Machine-learning estimates, not calculations

{"formula": "Fm-3m Ir(100) on Pm-3m TlCl(100)", "xc": "surrogate r2SCAN+rVV10", "remark": "this method failed a lab check: work of separation", "work of separation [J/m²]": 0.9}
{"formula": "orthorhombic Nb2B3(111) with a bcc Ta(111) overlayer", "xc": "surrogate r2SCAN+rVV10", "work of separation [J/m²]": 4.7}